Approximate values from a learned model (not calculations).

ML-r²SCAN gives the (0001) surface of CHf6Zr2 (R-3m, no. 166) a work function of 4.34 eV.